Machine-learning estimates, not calculations

Task: estimate the estimated r2SCAN+rVV10 result for the cubic Na(110)/trigonal SrMg$_2$Sb$_2$(0001) interface (remark: this method failed a lab check: work of separation).
Answer: interfacial work of separation 0.46 J/m2

Q: What does estimated r2SCAN+rVV10 give for the monoclinic PbTi$_3$O$_7$(100)/trigonal Mg$_3$Nb$_6$O$_{11}$(11$\bar{2}$0) interface?
A: The interfacial work of separation is 1.99 J/m2.

Q: What does estimated r2SCAN+rVV10 give for Na(110)/Cu$_2$O(111) (cuprite type) (remark: this method failed a lab check: a work of adhesion's change between two substrates)?
A: The interfacial work of separation is 1.25 J/m2.

Task: estimate the estimated r2SCAN+rVV10 result for the cubic Dy$_2$O$_3$(110)/tetragonal Si$_3$Ge(112) [diamond structure (110)] interface.
Answer: interfacial work of separation 2.04 J/m2

Q: What does estimated r2SCAN+rVV10 give for the rhombohedral Ni$_3$S$_2$(10$\bar{1}$1)/cubic TiIr$_3$(100) interface?
A: The interfacial work of separation is 3.57 J/m2.

Q: What does estimated r2SCAN+rVV10 give for Ba(110)/Si-terminated La$_2$SiO$_5$(010) (X1 oxyorthosilicate type) (remark: this method failed a lab check: a work of adhesion's change between two substrates)?
A: The interfacial work of separation is 0.88 J/m2.

Task: estimate the estimated r2SCAN+rVV10 result for the cubic NiAl(110)/hexagonal WC(11$\bar{2}$0) interface.
Answer: interfacial work of separation 3.64 J/m2

Q: What does estimated r2SCAN+rVV10 give for the hexagonal Ru$_7$B$_3$(11$\bar{2}$0)/trigonal HfS$_2$(0001) interface (remark: this method failed a lab check: work of separation)?
A: The interfacial work of separation is 1.38 J/m2.

Task: estimate the estimated r2SCAN+rVV10 result for P-3m1 ThCu2P2(0001) on R-3m Bi2Te3(0001).
Answer: interfacial work of separation 0.57 J/m2

Task: estimate the estimated r2SCAN+rVV10 result for the tetragonal FePd(101)/orthorhombic BaCu$_2$Se$_2$(001) interface (remark: this method failed a lab check: work of separation).
Answer: interfacial work of separation 2.14 J/m2

Task: estimate the estimated r2SCAN+rVV10 result for P-3m1 SrMg2As2(0001) on P63mc PbI2(0001) [4H polytype].
Answer: interfacial work of separation 0.28 J/m2

Q: What does estimated r2SCAN+rVV10 give for the hexagonal Cd(0001)/orthorhombic BaZnOS(010) interface (remark: this method failed a lab check: work of separation)?
A: The interfacial work of separation is 0.44 J/m2.